Learned estimates of DFT results for real and hypothetical materials (not simulated directly)

| Crystal | Symmetry | Method | Poisson ratio |
|---|---|---|---|
| hexagonal Hf$_4$InMgN$_2$ | P$\bar{6}$m2, No. 187 | ML-DFT-r2SCAN | 0.229 |
| orthorhombic Y$_2$HfVN$_5$ | Cmc2$_1$, No. 36 | ML-DFT-r2SCAN | 0.272 |
| orthorhombic Y$_2$PdAgGa$_4$ | Amm2, No. 38 | ML-DFT-r2SCAN | 0.257 |
| Zn3Fe2H16C20O8 | C2/m | ML-r2SCAN+rVV10 | 0.312 |
| triclinic CoCr$_3$(TaO$_4$)$_6$ | P1, No. 1 | ML-r2SCAN+U | 0.230 |
| monoclinic MnFeSi$_2$S$_6$ | C2/c, No. 15 | ML-r2SCAN+U | 0.249 |
| hexagonal BaPt$_6$Ga$_4$ | P$\bar{6}$m2, No. 187 | ML-DFT-r2SCAN | 0.364 |
| monoclinic Ga$_2$Sn$_7$S$_6$ | C2/m, No. 12 | ML-DFT-r2SCAN | 0.289 |
| triclinic Mn$_{16}$CuSn$_3$As$_2$O$_{30}$ | P1, No. 1 | ML-r2SCAN+U | 0.341 |
| orthorhombic ScNiRhPt | Pmmm, No. 47 | ML-DFT-r2SCAN | 0.300 |
| orthorhombic Nb$_3$Al$_7$ | Cmce, No. 64 | ML-r2SCAN+rVV10 | 0.243 |
| Nd5Bi3 | I-42d | ML-r2SCAN+rVV10 | 0.276 |